- Pd6Sc5Tl [Cmmm, #65]: ML-r2SCAN meta-GGA ħω_p (max) 4.97 eV
- FeCoMg2 [R3m, #160]: ML-r2SCAN meta-GGA magnon bandwidth 504 meV
- RuSe6O6B2F8 [I4/m, #87]: ML-r2SCAN+rVV10 valence-band hole effective mass within the ab plane 16.8 mₑ
- KNa2CuBr4 [Cmcm]: ML-r2SCAN+rVV10 shifted to the HSE06 gap double refraction at long wavelengths 0.0187
- RhMgSb2 [Cmmm, #65]: ML-r2SCAN+rVV10 product of bulk resistivity and mean free path (ρ0λ) along the optimal axis 15.5 ×10⁻¹⁶ Ω m²
- LaAc2As3O9 [P21, #4]: ML-HSE06 hybrid DFT estimated band gap with SOC 4.42 eV
- amorphous Si26Se53S21: ML-r2SCAN+rVV10 (remark: a learned potential made the glass) average atomic coordination 2.5
- FeRh3Ce [Pm-3m, #221]: ML-r2SCAN meta-GGA imaginary permittivity ε″ at 633 nm 33.8
- Fe2SSi [Fm-3m, #225]: ML-r2SCAN meta-GGA μ0M 0.006 T
- Co2La2Si [C2/c, #15]: ML-r2SCAN meta-GGA theoretical density 7.08 g/cm^3
- Pt2Ga2O7 [C2/c, #15], silicon-on-gallium substitution (SiGa): ML-r2SCAN with HSE06 band edges (remark: further charges may be stable) (1+/0) CTL below the CBM 0.66 eV
- V4CH [C2/c]: ML-r2SCAN meta-GGA imaginary permittivity ε″ at 633 nm 27.4